ML-r2SCAN gives BaGa2O4 (I-42d) a B_0 of 92 GPa.

ML-r2SCAN predicts that SrTi7Si2Ni15 (P3m1) has a heat of formation of -0.5 eV per atom.

ML-r2SCAN gives the (100) Y2Si4Ni7Ge6 surface (F-43m) a work function of 4.3 eV.

ML-r2SCAN gives the (001) surface of V8MoTc2 (C2/m) an E_ads of NH3 (r2SCAN) of -1.2 eV.

ML-r2SCAN+rVV10 predicts that ML tin monosulfide/Ti3C2Cl2 has an unrelaxed W_sep of 0.3 J m-2.

ML-r2SCAN+rVV10 with HSE06 band edges predicts that ML MoSi2N4/niobium carbide (100) (remark: this method failed a lab check) has an n-SBH of 0.0 eV.

ML-r2SCAN+rVV10 gives C15H18ClNO (P-1) an electron effective mass m* of 7 m_e.

ML-r2SCAN predicts that the (102) MgBeO2 surface (I-42d) has a DFT-r2SCAN adsorption energy of atomic oxygen of 2.0 eV.

ML-r2SCANh gives VCu8SnP20 (P21/c) a predicted band gap E_g of 0.8 eV.

ML-r2SCAN predicts that a film of largely disordered InTl on amorphous zirconia (remark: a learned potential made the glass; this method failed a lab check) has an effective work function (EWF) of 3.9 eV.

ML-r2SCAN gives Sr3AlN3 (P21/c) (remark: without LO-TO splitting) a highest optical phonon frequency at Γ of 660 cm-1.

ML-r2SCAN with HSE06 band edges predicts that AlGaSb2 (001) contacted by Zr6FeAl2 (remark: this method failed a lab check) has an n-SBH of 0.4 eV.

ML-r2SCAN+rVV10 gives Cs3Rb3MgBr8 (R-3m) a hole eff. mass of 8 m_e.

ML-r2SCAN+rVV10 gives the (11-20) HgInPSe surface (R3m) a valence band maximum below the vacuum level of 5.5 eV.

ML-r2SCAN+rVV10 with HSE06 band edges predicts that nitrogen substituting for sulfur (N_S) in Cu3Ga4PS6 (R3) (at the chemical potential limit most favorable to the defect) (remark: further charges may be stable) has a defect formation energy at mid-gap of 1.5 eV.

ML-r2SCAN gives Mg4Cu2Ga5 (P2/m) a B_0 of 66 GPa.

ML-r2SCAN gives a film of Zr3Al on amorphous hafnium oxide (remark: a learned potential made the glass) a rigid work of separation of 3.3 J m-2.

an ML model of the study of a defect (r2SCAN, against HSE06's band edges) gives arsenic at an interstitial site (As_i) in BaPb4O9 (Pmmn) (remark: further charges may be stable) a mid-gap defect formation energy in the most favourable chemical-potential limit of -0.2 eV.

ML-r2SCAN+rVV10 predicts that I41md TaAs(001) on Pm-3m MgPd(110) (remark: this method failed a lab check) has a work of separation W_sep of 3.4 J m-2.

ML-r2SCAN+rVV10 with HSE06 band edges predicts that a film of cubic potassium bromide (110) on cubic carbon (111) has a hole barrier from the film into the substrate of -0.6 eV.

ML-r2SCAN+U gives SrMgIrO6 (P-31c) a heat of formation of -1.7 eV per atom.

ML-r2SCAN predicts that RbTl2Te3 (P21/c) has a heat of formation of -0.5 eV per atom.

ML-r2SCAN gives Ca dissolved in Rh at 600 K a ΔG_seg at grain boundaries of -1.2 eV.

ML-HSE06 predicts that a neutral O vacancy in Li4IrO4 (C2/m) (O-rich) has a defect formation energy of 3.4 eV.